Output of a DFT surrogate (not calculations).

K2InO3 (Cmc21) by ML-DFT (r2SCAN) → formation energy from the elements -1.45 eV per atom
Cs2Mo2O7 (C2/m) by ML-DFT (r2SCAN) → αV/3 at 300 K 19.4 ppm/°C
TiVRuGa (F-43m) by ML-hybrid DFT (HSE06) → estimated energy band gap 0.30 eV
La2Th2NiPt (I-4), (210)-oriented surface by ML-DFT (r2SCAN) → surface energy 1.01 J m-2
BiCd(BF4)F6 (P21/c) by ML-r²SCAN+rVV10 → electron effective mass 1.21 mₑ
Au3NbTe4 (P-43m), F at the Te position by ML-r²SCAN+rVV10 with HSE06 band edges (remark: further charges may be stable) → ε(0/+) − Ev 0.87 eV
TiN(001) on MgWO4(−111) (wolframite structure) by ML-r²SCAN+rVV10 with HSE06 band edges → electron barrier height 0.43 eV
In0.25Ga0.75Sb/In0.4375Al0.5625As0.6875Sb0.3125 on GaSb(001) by ML-HSE06 + SOC (remark: this method failed a lab check) → conduction band offset ΔEc (positive if lower in the first layer) -0.02 eV
Ag4BiP10 (R3m) by ML-DFT (r2SCAN) → ωp 2.26 eV
NiSnS4 (P2/m), (100) surface by ML-RPBE → RPBE-calculated hydrogen adsorption energy ΔE_H* 0.02 eV
Ag3Ta7O19 (P63/m) by ML-r²SCAN+rVV10 → electron effective mass 0.74 mₑ
Ti5W4 (P63/mcm), (11-22) surface by an ML model of the study of adsorption in HSE06 (starting from r²SCAN+rVV10's structures) → S adsorption energy (HSE06) -3.71 eV
Fr2LiTaS4 (Fddd) by ML-G0W0 with spin-orbit coupling → estimated energy band gap 4.70 eV
Nd3Ga (P63/mmc) by ML-DFT (r2SCAN) → bulk modulus B 43.4 GPa
CdBeSi2N4 (I-4), (100)-oriented surface by ML-DFT (r2SCAN) → VBM depth below vacuum 5.12 eV
Sc2Ta4Au6S (C2/m) by ML-PBEsol + SOC → electrical resistivity at 300 K 62 μΩ-cm
a-TbO2/ML WS2 by ML-r²SCAN with hybrid band edges (remark: a learned potential made the glass; this method failed a lab check; 4f levels left out) → ΔEc (insulator relative to the semiconductor) 2.89 eV
Y4Al4O11 (P1), Co on Al's site by an ML model of the study of a defect (r²SCAN, against HSE06's band edges) (remark: further charges may be stable) → E_f(defect) at EF = (EV + EC)/2 for the most favorable chemical potentials 1.50 eV
amorphous Si-K-Na-B-O (cation ratio Si:K:Na:B = 59:21:10:10) by ML-r²SCAN+rVV10 (remark: a learned potential made the glass) → ρ 2.20 g/cm^3
Li2Y2MgTi3N7 (P3m1) by ML-DFT (r2SCAN) → estimated energy band gap 0.00 eV
Fr16MgHg7I8Br24 (Cm), (001)-oriented surface by ML-DFT (r2SCAN) → surface energy 0.08 J m-2
Cs2LiGe3Sb (P213), (201)-oriented surface by ML-r²SCAN+rVV10 → VBM depth below vacuum 2.96 eV
amorphous germanium-selenium-sulfur (22 at.% Ge, 33 at.% Se and 45 at.% S) by ML-hybrid DFT (HSE06) (remark: a learned potential made the glass) → estimated Eg (without band tails) 2.79 eV
amorphous Al70Hf18Si12 oxynitride with 35% N by ML-r²SCAN+rVV10 (remark: a learned potential made the glass) → E-modulus 173 GPa
molybdenum-calcium-silicon glass (55 at.% Mo, 36 at.% Ca and 9 at.% Si) by ML-DFT (r2SCAN) (remark: a learned potential made the glass; the modulus is about 15% above a fully relaxed glass's) → E-modulus 52.0 GPa
Ba2Ir4GeSb3 (P-4m2) by ML-DFT (r2SCAN) → estimated energy band gap 0.00 eV
graphite–ML PdSe2 interface by ML-r²SCAN+rVV10 with HSE06 band edges (remark: this method failed a lab check) → electron barrier height 0.99 eV
RbKTl2Te2 (P-3m1) by ML-r²SCAN+rVV10 → effective hole mass 0.62 mₑ
Y3Cr3PdRhN2 (P-6m2) by ML-hybrid DFT (HSE06) → estimated energy band gap 0.00 eV
Zn8TeSe2O5 (P1) by ML-DFT (r2SCAN) → electronic part of the relative permittivity at the r²SCAN level 5.84
NaScBr4 (P2/c), (100) surface by ML-DFT (r2SCAN) → VBM depth below vacuum 7.46 eV
GeO (Cmme) by ML-r²SCAN+rVV10 → estimated energy band gap 1.46 eV